- MnCdBi6O12 in #36: ML-HSE06 electronic dielectric constant 5.59
- Na2Np2Al2VO10 in #2: ML-HSE06 electronic dielectric constant 4.15
- MnGeO4 in P2/c: ML-HSE06, on the structure from r2SCAN+U electronic dielectric constant 5.88
- Cu11Mg4O15 in #25: ML-r2SCAN+U and HSE06 electronic dielectric constant 4.75